# Values estimated by a neural network for possibly hypothetical materials (not simulated directly)

| Formula | Space group | Theory | ρ(300 K) [μΩ cm] |
|---|---|---|---|
| intermetallic Ca₄InCu₂Pt | #38 | ML-r2SCAN | 25.9 |